Learned estimates of DFT results

Task: estimate the ML-r2SCAN+U result for CrAlLuSbO₆ in R3m.
Answer: electron band mass 1.9 m0

Task: estimate the ML-r2SCAN result for the (001) surface of TaPtZn2 in Pmmn.
Answer: energy of hydrogen adsorption with the regularized-restored SCAN (r²SCAN) functional -0.4 eV

Task: estimate the ML-r2SCAN result for the Co host with Ge solute at T = 600 K.
Answer: GB segregation free energy -0.3 eV

Q: What does ML-HSE06 give for the (21-31) surface of CuZnVO4 in R3 (from the bulk band edges)?
A: The VBM depth below vacuum is 6.6 eV.

Task: estimate the ML-HSE06 + SOC result for an AlPSb (Sb fraction 0.25)/Al₀.₈₁₂₅Ga₀.₁₈₇₅As₀.₇₅Sb₀.₂₅ heterostructure, strained to Al₀.₁₂₅Ga₀.₈₇₅P (001) (remark: this method failed a lab check).
Answer: valence-band edge of AlP₀.₇₅Sb₀.₂₅ above that of Al₀.₈₁₂₅Ga₀.₁₈₇₅As₀.₇₅Sb₀.₂₅ -0.3 eV

Q: What does ML-HSE06 on a learned potential's paths give for Mg migration by the vacancy mechanism in MgO in F-43m (charge: 2, path: the easiest)?
A: The migration barrier is 1.2 eV.

Task: estimate the ML-r2SCAN+U result for LaK₂F₅ in Pmmm.
Answer: E_f -3.7 eV per atom

Q: What does ML-r2SCAN give for MgAg on CdS(0001)?
A: The interfacial energy is -0.7 J m-2.

Q: What does ML-r2SCAN+rVV10 with HSE06 band edges give for Os(0001) on Sr-ended SrZrO3(101) (orthorhombic perovskite structure)?
A: The n-SBH is 2.2 eV.

Q: What does ML-r2SCAN give for IrGa on O-terminated diamond(110)?
A: The interfacial energy is 0.6 J m-2.

Task: estimate the ML-r2SCAN result for the crystalline W₃Lu/HfO₂ interface (remark: a learned potential made the glass; this method failed a lab check).
Answer: Φm,eff 3.7 eV

Task: estimate the ML-r2SCAN result for ZnAu₃Ca₂ in Pmm2.
Answer: estimated bandgap energy 0.0 eV